# A fitted model's guesses for real and hypothetical materials (not first-principles results)

1. AuCu$_{5}$Ni$_{5}$PtY$_{12}$ (space group P2$_{1}$/c, No. 14): ML-DFT (r2SCAN) shear modulus G 27.6 GPa
2. film of L12 VIr$_{3}$(111) on cubic PbTe(100): ML-r2SCAN+rVV10 (remark: this method failed a lab check) work of separation 1.93 J/m2
3. BaIn$_{2}$P$_{2}$ (space group P2$_{1}$/m, No. 11): ML-r2SCAN+rVV10 effective mass (holes) 0.58 m0
4. Al$_{2}$LaO$_{6}$Y (space group R32, No. 155): ML-PBE0 estimated bandgap 6.87 eV
5. U6Mn6Zn10Si15Ru9 (space group P63mc): ML-r2SCAN, quasi-harmonic to first order mean linear thermal expansion coefficient at 300 K from r2SCAN 10.0 ppm/°C
6. ordered Hf$_{0.75}$Zr$_{0.25}$S$_{2}$ (space group R$\bar{3}$m, No. 166), Nb on the Hf site, in the growth that favours it most: ML-r2SCAN+rVV10 with HSE06 band edges (remark: further charges may be stable) E$_{form}$ (E$_{F}$ at midgap) 0.58 eV
7. Hf(HSO$_{4}$)$_{2}$·H$_{2}$O (space group P2$_{1}$/c, No. 14): ML-r2SCAN+U+rVV10 effective mass (holes) 9.1 m0
8. monolayer ZrNCl on Co(10-10): ML-r2SCAN+rVV10 with HSE06 band edges (remark: this method failed a lab check) Schottky barrier to the conduction band 0.12 eV
9. BiCa$_{2}$Pt (space group P4/mmm, No. 123): ML-DFT (r2SCAN) shear modulus G 21.5 GPa
10. Fd-3m La2Zr2O7(110) on F-43m InP(111)A, fit 3: ML-r2SCAN+rVV10 with HSE06 band edges valence band offset (La$_{2}$Zr$_{2}$O$_{7}$ relative to InP) -2.75 eV
11. ScCu2Ga on CdZnTe2(110): ML-DFT (r2SCAN) interfacial energy -0.02 J/m2
12. Nb$_{5}$Pd$_{9}$Tc$_{7}$ (52$\bar{7}$0) (space group R$\bar{3}$, No. 148): ML-r2SCAN+rVV10 work function 4.61 eV
13. rhombohedral Bi(0001)/palmierite-type Ba$_{3}$P$_{2}$O$_{8}$(0001) interface: ML-r2SCAN+rVV10 with HSE06 band edges (remark: this method failed a lab check) Schottky barrier to the conduction band 5.10 eV
14. Ni$_{7}$Pd$_{7}$Sn$_{12}$ (space group C2/c, No. 15): ML-DFT (r2SCAN) estimated bandgap 0.00 eV
15. O$_{4}$Sr$_{2}$Zr (space group Pbam, No. 55), Ti on the Zr site: ML-hybrid DFT (HSE06) (remark: further charges may be stable) (+/0) thermodynamic transition level above the valence band edge 0.67 eV
16. antimony (space group R$\bar{3}$m, No. 166), isolated Rh solute atom: ML-r2SCAN+rVV10 solution energy referenced to the solute's elemental chemical potential 0.23 eV